Surrogate-model predictions for possibly hypothetical materials:

Compound  Symmetry  Theory  Phonon contribution to the Helmholtz free energy (T = 200 K) [meV atom⁻¹]
RbCOF3  P21/c, No. 14  ML-r²SCAN  54.0
AgLa3GeSe7  P63, No. 173  ML-r²SCAN+rVV10  -6.2
SnBaRbCsF8  P1, No. 1  ML-r²SCAN  14.6
HoBO3  Pnma, No. 62  ML-r²SCAN  85.1
Pd3La7  P63mc, No. 186  ML-r²SCAN  -35.3
SbPO4  Cmcm, No. 63  ML-r²SCAN  73.8
La15MgMn2Bi9  P-1  ML-r²SCAN+rVV10  -27.9
Ce(HCS2)3  P63mc  ML-r²SCAN+U  99.6
Ba2Ca3Sb3  P63/mcm  ML-r²SCAN+rVV10  -16.8
MgIrGeO4  Imma  ML-r²SCAN+U  62.9
Se2O5  P21  ML-r²SCAN  58.5
Na4SeO4Mo  P213, No. 198  ML-r²SCAN  33.3
GaIn3Li3As9O21  C2, No. 5  ML-r²SCAN  52.2
RbTi2Cl7  P2/c  ML-r²SCAN+U+rVV10  6.7
Mn4Ge7  P-4c2, No. 116  ML-r²SCAN  9.9
orthorhombic perovskite FeTbO3  -  ML-r²SCAN+U  50.0
Bi2SnMg6S3  P6322, No. 182  ML-r²SCAN  8.6
VLa3O7  P42/m, No. 84  ML-r²SCAN+U  44.5
ordered BaSe0.25S0.75  Cmmm, No. 65  ML-r²SCAN+rVV10  -9.1
ZnAuCr3  P-4m2, No. 115  ML-r²SCAN  6.8
ordered Sn0.5Ge0.5HI3Br4  P-1, No. 2  ML-r²SCAN+rVV10  -8.0
Ru2MgBaO8  P-3, No. 147  ML-r²SCAN  45.9
CoFe(PO4)F  Cc  ML-r²SCAN+U  67.8
K3Ag3As2  R-3m  ML-r²SCAN  -17.0